Machine-learned estimates follow: all values approximate what the named method would give, and none is a calculation or measurement. Some random noise has been added.

The ML-HSE06 functional places the pairing energy for neutral defects (positive = bound) for Ge on Si's site next to Mo on Si's site in diamond cubic Si (Fd-3m) at about 0.20 eV.
Entry for a defect pair of Li substituting for Si and a Hf interstitial defect (Li_Si–Hf_i) in zinc-blende SiGe (ordered alloy structure): ML-HSE06 binding energy Eb for neutral pair from neutral constituents (energy cost of separating the pair) = 2.98 eV.
Note that the ML-HSE06 complex binding energy for neutral pair from neutral constituents (positive = bound) for As on Si's site next to interstitial Na in zinc-blende SiGe (F-43m, an ordered alloy) is 0.6 eV.
In ML-HSE06, the complex binding energy (isolated defects minus complex) for neutral pair from neutral constituents associated with a Feᵢ-Znᵢ pair in Si is 1.25 eV.
